Output of a DFT surrogate (not calculations)

Q: What does ML-r2SCAN give for CdTi on amorphous ZrO2 (remark: a learned potential made the glass; this method failed a lab check)?
A: The effective work function is 3.73 eV.

Task: estimate the ML-r2SCAN result for crystalline TiAlN2 on amorphous HfSiO4 with 7 O/nm² between them (remark: a learned potential made the glass; this method failed a lab check).
Answer: effective work function 5.98 eV